Calculated results with some random noise added

Task: estimate the approximate HSE06 result for interstitial O next to interstitial O in α-Al2O3 [R-3c].
Answer: binding energy of the pair in charge state 0 0.19 eV

Q: What does approximate HSE06 give for La at a Hf site beside C substituting for O in HfO2 [Pca21]?
A: The pair binding energy (C_O(+1) + La_Hf(-1) → C_O–La_Hf(0)) is 0.72 eV.

Task: estimate the approximate HSE06 result for a complex of Ga in place of one Hf atom and Mg at a Hf site in HfZrO4 [Pc] (an ordered alloy) (remark: the host may rearrange around Ga_Hf–Mg_Hf(+2); the host may rearrange around Ga_Hf(+1); the host may rearrange around Mg_Hf(+1); a lower state of Mg_Hf(+1) may be missing).
Answer: binding energy associated with Ga_Hf(+1) + Mg_Hf(+1) → Ga_Hf–Mg_Hf(+2) 1.22 eV

Q: What does approximate HSE06 give for a complex of Al substituting for Ge and a V_O vacancy in rutile GeO2?
A: The binding energy (positive if they attract) (Fermi level at the conduction band's bottom) is 0.13 eV.

Task: estimate the approximate HSE06 result for a complex of an O_C substitution and a carbon vacancy in 4H-SiC [P63mc].
Answer: binding energy with pair and constituents neutral 3.22 eV

Task: estimate the approximate HSE06 result for Zn in place of one Si atom paired with a Zn_Si substitution in diamond cubic Si.
Answer: pair binding energy (Zn_Si(-1) + Zn_Si(-1) → Zn_Si–Zn_Si(-2)) 1.3 eV

Task: estimate the approximate HSE06 result for P at a site normally held by Si as a nearest neighbour of one As atom in place of a host Si atom in α-quartz SiO2 (remark: the host may rearrange around As_Si–P_Si(-2)).
Answer: reaction energy gain for As_Si(-1) + P_Si(-1) → As_Si–P_Si(-2) 0 eV

Q: What does approximate HSE06 give for substitutional Li on the Al site and Si substituting for Al on neighbouring sites in wurtzite AlN?
A: The equilibrium binding energy at mid-gap is 1.24 eV.

Task: estimate the approximate HSE06 result for the Al_Ga-V_N pair in wurtzite GaN.
Answer: energy released by the reaction Al_Ga(0) + v_N(+1) → Al_Ga–v_N(+1) -0.52 eV

Q: What does approximate HSE06 give for S on As's site next to Te on As's site in zinc-blende GaAs?
A: The fixed-charge binding energy (q = +2) is 0 eV.

Task: estimate the approximate HSE06 result for the Mg_Si-O_N pair in β-Si3N4.
Answer: binding energy of the pair in charge state -1 2.74 eV

Task: estimate the approximate HSE06 result for Ca on Ga's site next to interstitial H in β-Ga2O3.
Answer: complex binding energy for total charge +1 0.46 eV

Q: What does approximate HSE06 give for a nearest-neighbor pair of an O interstitial and a H_i interstitial in zinc-blende SiGe (an ordered alloy)?
A: The binding energy of the neutral pair is 0.15 eV.

Q: What does approximate HSE06 give for a complex of substitutional Be on the B sublattice and a vacancy on the N site in bulk hexagonal BN?
A: The defect-pair binding energy for Be_B(-1) + v_N(0) → Be_B–v_N(-1) is 1.79 eV.